crystal, space group, case, functional, remark, transition level above valence band (0/-1) [eV]
yttrium oxide, Ia-3, vacant oxygen site (Va_O), ML-DD-RSH-CAM, further charges may be stable, 6.51
BaHI3O9, P21/c, K on Ba's site, ML-r²SCAN with HSE06 band edges, further charges may be stable, 1.07
Cu2CdGeSe2S2, Fmm2, P on S's site, ML-r²SCAN with HSE06 band edges, further charges may be stable, 0.39
BeSiAsP, Cc, Nb on Si's site, ML-r²SCAN with HSE06 band edges, further charges may be stable, 1.31
LuNbO3, P6_3/mcm, substitutional gadolinium on the lutetium site (Gd_Lu), ML-r²SCAN with HSE06 band edges, further charges may be stable; 4f levels left out, 2.09
NaZn2(BO3)Br2, R32, vacant boron site (Va_B), ML-hybrid DFT (HSE06), further charges may be stable, 2.25
Rb2S, Fm-3m, Cl on S's site, ML-DD-RSH-CAM, further charges may be stable, 4.71
Zn3TeS2, Cc, Te vacancy, ML-DD-RSH-CAM, further charges may be stable, 2.41